## Ga2Pt2NbTa (Pm)
ML-r2SCAN results
CBM effective mass: 0.31 m_e

## BaSi3P3Se9 (Pbcn)
ML-r2SCAN+rVV10 results
CBM effective mass: 1.15 m_e

## In2CeNaBr6 (R3)
ML-r2SCAN+U+rVV10 results
CBM effective mass: 46 m_e

## RuMg2K3O6 (C2/m)
ML-r2SCAN results
CBM effective mass: 9.1 m_e

## Al2Sr10HF25 (Fd-3m)
ML-r2SCAN results
CBM effective mass: 0.64 m_e

## TaScO3S (Cm)
ML-r2SCAN+rVV10 results
CBM effective mass: 1.10 m_e

## C6H12F2MnN4O2 (P21/c)
ML-r2SCAN+rVV10 results
CBM effective mass: 10.1 m_e

## SnGeNb2P6O24 (R3)
ML-r2SCAN+U results
CBM effective mass: 8.0 m_e

## YCuSnSeS2 (Cmcm)
ML-r2SCAN results
CBM effective mass: 0.65 m_e

## LiSiAsMo (P2)
ML-r2SCAN results
CBM effective mass: 0.56 m_e

## VSr2CsO5 (Immm)
ML-r2SCAN results
CBM effective mass: 5.6 m_e

## ZnHo2As4S7 (Pnma)
ML-r2SCAN results
CBM effective mass: 0.63 m_e

## Ba2I3Br (C2/m)
ML-r2SCAN+rVV10 results
CBM effective mass: 0.76 m_e

## Y12Si5Te28 (P1)
ML-r2SCAN results
CBM effective mass: 0.98 m_e

## TaSb3O8 (P-1)
ML-r2SCAN+rVV10 results
CBM effective mass: 0.92 m_e

## Mn6Pa6Mg3S8O16 (C2/m)
ML-r2SCAN+U results
CBM effective mass: 10.2 m_e

## W4Gd2SeO14 (P-1)
ML-r2SCAN results
CBM effective mass: 6.1 m_e

## AuBiRbSe2 (P1)
ML-r2SCAN+rVV10 results
CBM effective mass: 0.45 m_e

## W2SrO6 (P-31m)
ML-HSE06 results
CBM effective mass: 3.9 m_e

## Sr11Se2N10 (P-1)
ML-r2SCAN results
CBM effective mass: 1.22 m_e

## Ga2Y6Ba8Po15Se5 (I41/amd)
ML-r2SCAN results
CBM effective mass: 0.42 m_e

## C13H21BrMgO (P-1)
ML-r2SCAN+rVV10 results
CBM effective mass: 5.2 m_e

## K4NaCuO2S (P4/mmm)
ML-r2SCAN+rVV10 results
CBM effective mass: 0.83 m_e

## SrYAuSe3 (Pna21)
ML-r2SCAN+rVV10 results
CBM effective mass: 0.45 m_e

## C21H14ClFO2 (P1)
ML-r2SCAN+rVV10 results
CBM effective mass: 7.7 m_e

## Ru2Ba3AgO9 (Pm)
ML-r2SCAN results
CBM effective mass: 8.3 m_e

## Rb2K3Cs6H11 (C2/m)
ML-r2SCAN+rVV10 results
CBM effective mass: 0.56 m_e

## Mn2Co2TeAsO12 (C2/c)
ML-r2SCAN+U results
CBM effective mass: 2.68 m_e

## Cs4HF3 (Pm-3m)
ML-r2SCAN+rVV10 results
CBM effective mass: 0.67 m_e

## CaHPO3·H2O (P21/c)
ML-r2SCAN+rVV10 results
CBM effective mass: 2.07 m_e

## SrGa2SiO6 (C2/c)
ML-r2SCAN results
CBM effective mass: 0.43 m_e

## LaAlTeO6 (P-31c)
ML-r2SCAN results
CBM effective mass: 0.79 m_e